At the ML-HSE06 with spin–orbit coupling level, a Ge₀.₃₄₃₇₅Si₀.₆₅₆₂₅/Ge₀.₂₅Sn₀.₇₅ heterostructure grown on Si(001) (remark: this method failed a lab check) shows an electron barrier from Si₀.₆₅₆₂₅Ge₀.₃₄₃₇₅ into Sn₀.₇₅Ge₀.₂₅ of -0.02 eV.
At the ML-r²SCAN level, Ac4 Hg3 La2 O12 (Cc) shows a rigidity modulus of 33.0 GPa.
At the ML-r2SCAN+rVV10 level, SrWO₄(001) deposited on SrS₂(112) (remark: this method failed a lab check) shows a work of separation (WoS) of 0.75 J/m2.
According to ML-r2SCAN with HSE06 band edges, VH₂ on top of SiGe(110) (remark: this method failed a lab check) has a Schottky barrier height for electrons of 0.56 eV.